Machine-learning estimates, not calculations

formula	space group	system	theory	remark	result
germanium	-	first-neighbour pair formed by a single Te atom replacing Ge and S substituting for Ge	ML-estimated HSE06	-	binding energy for E_F pinned at the conduction band's bottom 1.67 eV
HfZrO4	Pc	first-neighbour pair formed by the B_Zr substitutional defect and Y on the Zr sublattice, an ordered alloy	surrogate HSE06	-	stabilization energy of the pair in B_Zr(+1) + Y_Zr(-1) → B_Zr–Y_Zr(0) 1.14 eV
C	-	Nb on interstitial sites, q = +3, diamond-cubic	estimated r2SCAN	-	energy barrier for diffusion (excluding formation) 2.39 eV
ZrO2	P42/nmc	germanium migration by the vacancy mechanism, tetragonal, on Zr's site, paired with a vacancy of Zr, charge -4	ML-predicted r2SCAN	-	long-range migration barrier 2.67 eV
α-quartz SiO2	P3221	Mg on Si's site next to Sc on Si's site	ML-estimated HSE06	-	energy gain upon Mg_Si(0) + Sc_Si(0) → Mg_Si–Sc_Si(0) 2.72 eV
4H-SiC	-	Mg-on-Si substitution adjacent to As on the Si sublattice	surrogate HSE06	shallow levels aren't counted	charge transition level (+1/0) below the conduction band minimum 2.83 eV
bulk 2H-WSe2	-	Br_Se-O_i pair	ML-estimated HSE06	shallow levels aren't counted	ε(+1/-1) referenced to the valence band edge 0.77 eV
zinc-blende InP	-	interstitial F next to interstitial Mn	ML-predicted HSE06	-	binding energy (positive if they attract) (F_i(-1) + Mn_i(+2) → F_i–Mn_i(+1)) 0.93 eV
B1 MgO	-	Cl on the O sublattice as a nearest neighbour of Sr occupying one Mg site	ML-predicted HSE06	-	binding energy (attraction positive) for Cl_O(+1) + Sr_Mg(0) → Cl_O–Sr_Mg(+1) 0.11 eV
monoclinic HfO2	-	complex of Ta replacing a Hf atom and interstitial Co	surrogate HSE06	shallow levels aren't counted	transition level above valence band (+4/+3) 1.18 eV
litharge-type SnO	-	Si interstitial with charge 0	estimated r2SCAN	-	kinetic barrier to long-range diffusion 0.92 eV
β-Ga2O3	-	Al_Ga-W_Ga complex	ML-estimated HSE06	-	association energy for Al_Ga(0) + W_Ga(0) → Al_Ga–W_Ga(0) -0.04 eV
wurtzite ZnO	P63mc	interstitial Zn in the first coordination shell of Sn on the Zn sublattice	surrogate HSE06	shallow levels aren't counted	+4/+2 thermodynamic level (from VBM) 1.45 eV
α-quartz GeO2	P3121	1NN complex of a single Cl interstitial with one Cl atom in an interstitial position	ML-estimated HSE06	-	binding energy associated with Cl_i(0) + Cl_i(0) → Cl_i–Cl_i(0) 1.91 eV
Y3Al5O12	Ia-3d	Mo_int(+2), garnet	estimated r2SCAN	-	hopping barrier for long-range diffusion 1.2 eV
ZnTe	F-43m	Al migration by the interstitial mechanism, zinc-blende, charge +1	surrogate r2SCAN	-	activation energy for migration 1.01 eV